Task: estimate the ML-r2SCAN result for SrYB12 [P4/mmm].
Answer: ρ(300 K) 11.8 μΩ-cm

Q: What does ML-r2SCAN give for Rh-doped Pd at 650 K?
A: The segregation free energy at grain boundaries (ΔF_seg) is -0.11 eV.

Q: What does ML-r2SCAN+rVV10 give for the interface between Ba(110) and WSi2(001) (remark: this method failed a lab check)?
A: The interfacial work of separation is 2.16 J/m².

Task: estimate the ML-r2SCAN+U and HSE06 result for KV(TeO4)2 [R-3].
Answer: ε(0) 12.5

Task: estimate the ML-HSE06 result for K6TiIn4I3O19 [Fm-3m, No. 225].
Answer: predicted energy gap 0.00 eV

Task: estimate the ML-r2SCAN result for Zr5Pb2Ge2 [Cmce].
Answer: incompressibility 108 GPa

Q: What does ML-HSE06 give for Na24Er7SbBr48 [P-1, No. 2] (remark: 4f levels left out)?
A: The predicted energy gap is 4.19 eV.

Task: estimate the ML-r2SCAN result for Ta12O29(SO4) [C2, No. 5].
Answer: hole effective mass mh* 6.5 m_e